Surrogate-model predictions

{"formula": "P3121 BiPO4(10-10) on Fm-3m BaSe(100)", "xc": "estimated r²SCAN+rVV10", "ideal work of separation [J m-2]": 0.59}
{"formula": "Pm-3m NdZn (100)/F-43m BN (110) interface", "xc": "estimated r²SCAN+rVV10", "remark": "this method failed a lab check: work of separation", "ideal work of separation [J m-2]": 1.66}
{"formula": "Fm-3m Au(111) on Cmcm Hf3AlN(021)", "xc": "estimated r²SCAN+rVV10", "ideal work of separation [J m-2]": 3.91}
{"formula": "I4/mmm Pt2Si (100)/Fm-3m Ag (110) interface", "xc": "estimated r²SCAN+rVV10", "ideal work of separation [J m-2]": 2.54}
{"formula": "Ca (111)–YAlO3 (100) interface", "xc": "estimated r²SCAN+rVV10", "remark": "this method failed a lab check: a work of adhesion's change between two substrates", "ideal work of separation [J m-2]": 1.17}
{"formula": "P6_3/mmc Ru (0001)/P-3m1 Ti2O (10-10) interface", "xc": "estimated r²SCAN+rVV10", "ideal work of separation [J m-2]": 5.77}
{"formula": "Fm-3m Pd (110)/P6_3/mmc Ta2AlC (0001) interface", "xc": "estimated r²SCAN+rVV10", "ideal work of separation [J m-2]": 5.39}
{"formula": "R-3m Ti5Al2C3 (0001)/Fm-3m Al (110) interface", "xc": "estimated r²SCAN+rVV10", "ideal work of separation [J m-2]": 3.52}
{"formula": "P213 PdGa(100) on Pm-3m HfIr3(100)", "xc": "estimated r²SCAN+rVV10", "ideal work of separation [J m-2]": 3.89}
{"formula": "Pm-3m FeRh(110) on Fm-3m RbI(110)", "xc": "estimated r²SCAN+rVV10", "remark": "this method failed a lab check: work of separation", "ideal work of separation [J m-2]": 0.52}
{"formula": "Pbcn W2C (111)/Fm-3m Yb (100) interface", "xc": "estimated r²SCAN+rVV10", "ideal work of separation [J m-2]": 2.71}
{"formula": "P4_2/mnm MoO2 (001)/Cmcm InI (010) interface", "xc": "estimated r²SCAN+rVV10", "remark": "this method failed a lab check: work of separation", "ideal work of separation [J m-2]": 0.95}
{"formula": "P6/mmm BaAg5 (0001)/P6_3/mmc MnSb (10-10) interface", "xc": "estimated r²SCAN+rVV10", "ideal work of separation [J m-2]": 1.34}
{"formula": "Ca (111)–GaN (10−10) interface", "xc": "estimated r²SCAN+rVV10", "remark": "this method failed its lab check", "ideal work of separation [J m-2]": 2.03}
{"formula": "Mg (0001)–Mo-terminated MoB2 (0001) interface", "xc": "estimated r²SCAN+rVV10", "remark": "this method has passed no lab check, and failed one on pairs that react", "ideal work of separation [J m-2]": 2.64}
{"formula": "Pm-3m YbIn (111)/Fd-3m LaNi2 (111) interface", "xc": "estimated r²SCAN+rVV10", "ideal work of separation [J m-2]": 2.66}
{"formula": "Pbcn W2C(010) on Pm-3m PdCu3(111)", "xc": "estimated r²SCAN+rVV10", "ideal work of separation [J m-2]": 4.08}
{"formula": "P6_3/mmc Lu (10-10)/P4/mmm TiAl (101) interface", "xc": "estimated r²SCAN+rVV10", "ideal work of separation [J m-2]": 2.93}
{"formula": "Fd-3m Ge (100)/Fd-3m ZnCr2O4 (110) interface", "xc": "estimated r²SCAN+rVV10", "ideal work of separation [J m-2]": 1.5}
{"formula": "Fm-3m Pd(100) on Immm RbO(011)", "xc": "estimated r²SCAN+rVV10", "remark": "this method failed a lab check: work of separation", "ideal work of separation [J m-2]": 0.59}
{"formula": "Cmc2_1 Al4CO4 (110)/P2_12_12_1 GeF2 (101) interface", "xc": "estimated r²SCAN+rVV10", "ideal work of separation [J m-2]": 1.23}
{"formula": "P63/mmc Zr(0001) on P63/mmc Tb(0001)", "xc": "estimated r²SCAN+rVV10", "ideal work of separation [J m-2]": 2.7}
{"formula": "P6_3/mmc Ti2AlN (0001)/Pm-3m YZn (111) interface", "xc": "estimated r²SCAN+rVV10", "ideal work of separation [J m-2]": 3.58}
{"formula": "P6_3/mmc Tc (0001)/F-43m AgI (110) interface", "xc": "estimated r²SCAN+rVV10", "remark": "this method failed a lab check: work of separation", "ideal work of separation [J m-2]": 1.2}